Estimates, from a fitted model

# ML-estimated volume per atom [Å³]; ML-estimated modulus of compression [GPa]; ML-estimated modulus of elasticity [GPa]; ML-estimated temperature of fusion [kelvin]
SrTb2Cu2O6 12.73, 123, 180, 1895
K6Sc4S25 24.0, 25.6, 36, 890
CsLiI3 41.5, 10.5, 12, 661
Ca3PBr3 (space group Pm-3m, #221) 29.0, 34.7, 59, 1482
CeNiSO 15.79, 109, 130, 1800
B3H16O4Te4N4 12.81, 15.4, 20, 587
GeNbSc 18.57, 119, 170, 2219
NaSF5 14.86, 11.7, 16, 346